README: all listed values are machine-learned estimates of what the stated method would give and should not be cited as calculations or measurements. Some random noise has been added.

Turning to an interface holding 7.1 atoms/nm² of H between K(110) and rock salt-type MgO(110) (remark: not checked against measurements), the ML-estimated r2SCAN work of separation (relaxed, with the impurity staying on whichever surface gives the lower energy) amounts to 1.1 J/m².
The table lists the ML-estimated r2SCAN+rVV10 impurity-modified work of separation for Au(001) on caesium chloride-type RuSi(110) with 8.4 atoms/nm² of B where the two meet (remark: this method has passed no lab check, and failed one on pairs that react) as 2.49 J/m2.
For a system consisting of the Bi(0001)/MoN-ended δ-MoN-type MoN(11-20) boundary decorated with 1.1e15 N atoms per square centimetre (remark: this method has passed no lab check, and failed one on pairs that react), the ML-estimated r2SCAN+rVV10 work of separation (relaxed, with the impurity staying on whichever surface gives the lower energy) is 0.4 J/m2.
The ML-estimated r2SCAN+rVV10 number for the work of separation of Sb(0001) in contact with rutile-type TiO2(110) across an interface containing O at a dose of 4.2e14 cm^-2 (remark: this method failed a lab check: a work of adhesion's change between two substrates) is 0.9 J/m².
For the work of separation of Ga(010) deposited over H impurities at 4.2e14 cm⁻² on FeSi-type CoSi(001) (remark: not checked against measurements), ML-estimated r2SCAN yields 1.58 J/m².
Going by ML-estimated r2SCAN+rVV10, the relaxed work of separation (cost per unit area of detaching the film, with the impurity on the more favourable face) for the Ag(111)/CoSi2(111) (fluorite structure) boundary decorated with 4.7 atoms of C per square nanometre (remark: this method has passed no lab check, and failed one on pairs that react) should be 1.8 J/m².
In ML-estimated r2SCAN, the work of separation after relaxation associated with a film of Au(001) on β-gallia-type Ga2O3(010) with F at 0.38 monolayer coverage at the interface (remark: not checked against measurements) is 1.4 J/m2.
For the Pb(001)/TaN-ended TaN(11-21) (ε-TaN structure) boundary decorated with N impurities at 8.6e14 cm⁻² (remark: not checked against measurements), we find the ML-estimated r2SCAN relaxed separation work to be 0.7 J/m².
According to ML-estimated r2SCAN+rVV10, the work of separation after relaxation for a layer of Al3Sc(111) on a substrate of C49-type TiSi2(111) with 4.9 atoms/nm² of H sandwiched between them (remark: this method has passed no lab check, and failed one on pairs that react) equals 1.63 J/m2.
